Estimates, from a fitted model

Columns: ML-estimated formation enthalpy [eV/at.]; ML-estimated Debye temperature [K]; ML-estimated bulk modulus [GPa]; ML-estimated volume per atom [Å³]
HfAl0.36Zn2.64 = -0.33, 313, 108, 16.2
CsHo3Ge2S8F2 = -1.93, 248, 40.5, 23
La3PO7 = -3.60, 392, 116, 14.8
Dy2CuGe4Se12 = -0.81, 211, 40.5, 25
KTiF3 = -3.20, 419, 65, 14.5
diarsenic pentaselenide (As2Se5) (space group No. 161) = -0.08, 153, 12.2, 27
N3Cd5 = 0.27, 272, 110, 15.5
Si3Pr (space group No. 194) = -0.51, 389, 83, 19.0
AuS0.8Se0.2I = -0.03, 117, 19.2, 30
FeInIr2 = -0.17, 239, 226, 14.9
gold(III) iodide (AuI3) = -0.06, 104, 13.0, 38
Mo2Na3O15Ta3 = -2.55, 353, 72, 13.4
MgC6 = 0.11, 691, 142, 9.1
Hf5Si3 = -0.85, 354, 146, 18.2
Zr0.98V0.02O2 = -3.79, 580, 179, 11.4
lutetium scandium oxide (LuScO3) (space group No. 62) = -3.90, 491, 179, 12.0
Tb0.96Gd0.04ClO = -3.45, 323, 91, 17.1
potassium trivanadate (KV3O8) = -2.41, 380, 53, 13.6
scandium triiodide (ScI3) = -1.40, 134, 13.9, 38
Sr(CsO)2 = -1.94, 179, 33.6, 25
Mg7SbAs3 = -0.65, 326, 47.6, 23
La3In5Ge3Pt3 = -0.82, 233, 94, 23
LaMg5 = -0.10, 310, 39.1, 26
Ag2SiZn2O5 = -1.68, 293, 101, 13.3
Cs2PdBr4 = -1.44, 110, 10.6, 42
Cs3GdCl6 = -2.45, 148, 16.3, 38
Gd3O4 = -3.76, 356, 127, 15.4
NaCIO (space group No. 160) = -1.06, 159, 14.1, 24
cupric iodide (CuI2) = -0.23, 134, 17.6, 32
Al2Fe17Si12 = -0.35, 596, 200, 11.4
CoN6 = 0.62, 294, 20.2, 13.8
Si3Hg2O8 = -2.28, 332, 98, 12.5